BaGaO3 (111) surface (#54) / ML-r2SCAN meta-GGA / E_surf 0.67 J/m^2
AlPd4Zn10 (#166) / ML-r2SCAN meta-GGA / estimated E_gap 0.00 eV
ordered Cs0.375Rb0.5Na0.125Cl (#166) / ML-r2SCAN+rVV10 / conduction-band effective mass 0.43 m_0
Hf2InN (10-13) surface (#194) / ML-GGA-PBEsol / E_surf 1.77 J/m^2
Ca3MgSr4 (110) surface (#123) / ML-r2SCAN meta-GGA / E_surf 0.45 J/m^2
AlBiSn (102) surface (#62) / ML-r2SCAN+rVV10 / WF 4.15 eV
C6Hf15N4S5 (#194) / ML-r2SCAN meta-GGA / bulk modulus B0 209 GPa
Cu2F12FeMgPdZn (#15) / ML-r2SCAN+U (remark: without LO-TO splitting) / top zone-centre optical mode 549 1/cm
C2/c SrSiO3(11-1) on I-4 ZnGa2S4(100), fit 2 / ML-r2SCAN+rVV10 with HSE06 band edges / VBO (SrSiO3 − ZnGa2S4) -1.61 eV
BaO6TeZn2 (#146) / ML-HSE06 hybrid DFT / clamped-ion dielectric permittivity ε(∞) 3.61
single-layer h-BN contacted by rhenium(0001) / ML-r2SCAN+rVV10 with HSE06 band edges (remark: this method failed a lab check) / Ec − EF at the interface 2.15 eV
scandium trialuminide (111)–indium oxide (01−12) (corundum structure) interface / ML-r2SCAN+rVV10 (remark: this method failed a lab check) / W_sep 2.20 J/m^2
CdH10Ir6S2Si14 (#2) / ML-r2SCAN+rVV10 / effective mass of holes 1.10 m_0
ordered Zn0.625Cd0.375S (#9) / ML-r2SCAN+rVV10 / bulk modulus B0 74 GPa
Mo, dilute limit of Al doping / ML-r2SCAN meta-GGA / enthalpy of dissolution of the solute from its elemental form -0.65 eV
CdRh2S4 (110) surface (#227) / ML-r2SCAN meta-GGA / ionization potential 5.18 eV
Ga2AsSb(110)/lutetium monosilicide interface / ML-r2SCAN meta-GGA / interface energy E_int 0.11 J/m^2
CdS (20-21) surface (#194), from the bulk band edges / ML-r2SCAN+rVV10 / ionization potential 6.06 eV
diamond(110)/MoAl5 interface / ML-r2SCAN meta-GGA / interface energy E_int 3.50 J/m^2
Ca4MgSc (#12) / ML-r2SCAN meta-GGA / formation energy 0.07 eV/atom
bilayer ThNBr / ML-r2SCAN+rVV10 (remark: this method failed a lab check) / work of separation W_sep 0.368 J/m^2
O2Po (#225), H interstitial, in the growth regime where the defect forms most readily / ML-r2SCAN with HSE06 band edges (remark: further charges may be stable) / E_form (EF at midgap) 0.23 eV
interface of In0.3125Al0.5Ga0.1875As with InxAl1−xAs (x = 0.125), strained to AlAs0.5625Sb0.4375 (001) / ML-HSE06 + SOC (remark: this method failed a lab check) / CBO (In0.125Al0.875As − In0.3125Al0.5Ga0.1875As) 0.17 eV
In11Li4Sb (#139) / ML-PBEsol + SOC / room-temperature resistivity 26.4 μΩ·cm
NiPbSiO4 (P212121) / ML-r2SCAN meta-GGA (remark: without LO-TO splitting) / top zone-centre optical mode 991 1/cm
Ca2Mg2Sc5Ta6W3 (P21/m), (101) surface / ML-r2SCAN meta-GGA / WF 3.23 eV
AlCo5 (#65) / ML-r2SCAN meta-GGA / formation energy -0.12 eV/atom
ordered YSc3BiTe2.25S0.75 (#65) / ML-r2SCAN+rVV10 / bulk modulus B0 70 GPa
YGe2 (I41/amd), (103) surface / ML-GGA-PBEsol / WF 4.14 eV
ordered Ba0.2Ca0.8Mg (#123) / ML-r2SCAN meta-GGA / formation energy -0.05 eV/atom
Mg0.125Cd0.25Zn0.625O/Mg0.3125Zn0.6875O on GaN(10−10) / ML-HSE06 + SOC (remark: this method failed a lab check) / VBO (Mg0.125Cd0.25Zn0.625O − Mg0.3125Zn0.6875O) 0.23 eV
Ag6Mg2Si (#44) / ML-r2SCAN, quasi-harmonic to first order / direction-averaged linear expansion coefficient αL(300 K) computed with the r2SCAN functional 20.7 ppm/K